A fitted model's guesses for known or invented materials.

* Ga0.875In0.125N/Al0.75In0.25N heterojunction, coherently strained to (0001)-oriented GaN: ML-HSE06+SOC (remark: this method failed a lab check) VBM of In0.125Ga0.875N relative to In0.25Al0.75N 0.3 eV
* Ti3FeO in Cmcm: ML-r2SCAN meta-GGA intrinsic resistivity at 300 K 74 uOhm cm
* K3Li3Y3Ta2Ag3S14 in P-1: ML-HSE06+D3 predicted VBM–CBM gap 2.6 eV
* Sr3SbAs in Pm-3m, H_i: an ML model of the study of a defect (r2SCAN+rVV10, against HSE06's band edges) (remark: further charges may be stable) ΔEf of the defect at midgap under optimal growth conditions for its formation 0.8 eV
* ScNbOs2 in Fm-3m, neutral V_Nb, Nb-rich growth conditions: ML-r2SCAN+rVV10 energy of formation 4.4 eV
* film of LuSi on BAs (110): ML-r2SCAN meta-GGA interfacial energy σ 0.1 J/m2
* crystalline TiTcN2/a-HfO2, interfacial oxygen 4.5 nm⁻²: ML-r2SCAN meta-GGA (remark: a learned potential made the glass) work of adhesion Wad for rigid separation 4.2 J/m2
* Ba4HfTi3O12 in R3m: ML-r2SCAN meta-GGA ΔEf -3.5 eV per atom
* TlSrNbS4 in P21/m: ML-r2SCAN+rVV10 rigidity modulus 10 GPa
* amorphous CoZrB (atomic ratio Co:Zr:B = 70:12:18): ML-r2SCAN meta-GGA (remark: a learned potential made the glass) ρ 8.1 g/cm^3
* LaZn3 in P63/mmc: ML-r2SCAN meta-GGA intrinsic resistivity at 300 K 70 uOhm cm
* Pd (100) [Fm-3m]/TlF3 (010) [Pnma]: ML-r2SCAN+rVV10 with HSE06 band edges (remark: this method failed a lab check) barrier height ΦBn -0.4 eV
* Tb2CuGe6 in Amm2: ML-r2SCAN meta-GGA ΔEf -0.5 eV per atom
* GaAs/In0.0625Al0.9375As0.3125P0.6875 heterojunction, coherently strained to (110)-oriented GaAs: ML-HSE06+SOC (remark: this method failed a lab check) VBM of GaAs relative to In0.0625Al0.9375As0.3125P0.6875 0.8 eV
* Y2Au3Ga in Pmm2: ML-r2SCAN meta-GGA predicted VBM–CBM gap 0.0 eV
* Ag2Ga2SeS3 in C2, Si_Ga: ML-r2SCAN with HSE06 band edges (remark: further charges may be stable) (1+/0) donor level above the valence band 2.0 eV